Crystal & Method & Remark & Rigid work of separation [J m⁻²] \\
\hline
crystalline Nb$_3$ZrN$_4$/ZrO$_2$ & ML-DFT (r2SCAN) & a learned potential made the glass & 2.32 \\
Zr$_3$Mg/HfO$_2$, interfacial oxygen 7 nm⁻² & ML-DFT (r2SCAN) & a learned potential made the glass & 3.16 \\
NiSi$_3$/ZrO$_2$ & ML-DFT (r2SCAN) & a learned potential made the glass & 1.87 \\
largely disordered LuTi/ZrO$_2$ & ML-DFT (r2SCAN) & a learned potential made the glass & 5.19 \\
largely disordered Bi3Rh on amorphous HfO2 & ML-DFT (r2SCAN) & a learned potential made the glass & 0.28 \\
LuNb on amorphous SiO2 & ML-DFT (r2SCAN) & a learned potential made the glass & 2.88 \\
crystalline Mg$_3$ScHf$_4$/ZrO$_2$, interfacial oxygen 4.5 nm⁻² & ML-DFT (r2SCAN) & a learned potential made the glass & 3.88 \\
Ta on amorphous HfSiO4 & ML-DFT (r2SCAN) & a learned potential made the glass & 2.49 \\
Fe3Os on amorphous ZrO2 & ML-DFT (r2SCAN) & a learned potential made the glass & 2.36 \\
crystalline Nb$_3$W/ZrO$_2$ & ML-DFT (r2SCAN) & a learned potential made the glass & 3.38 \\
Mg3Re on amorphous ZrO2 & ML-DFT (r2SCAN) & a learned potential made the glass & 2.04 \\
BaTi/HfSiO$_4$, interfacial oxygen 2 nm⁻² & ML-DFT (r2SCAN) & a learned potential made the glass & 2.49 \\
Cd3Rh on amorphous HfO2 & ML-DFT (r2SCAN) & a learned potential made the glass & 0.71 \\
Cr$_3$Ta/ZrO$_2$, interfacial oxygen 4.5 nm⁻² & ML-DFT (r2SCAN) & a learned potential made the glass & 3.32 \\
NbZr/ZrO$_2$ & ML-DFT (r2SCAN) & a learned potential made the glass & 3.92 \\
Ni$_3$Cr/ZrO$_2$ & ML-DFT (r2SCAN) & a learned potential made the glass & 2.18 \\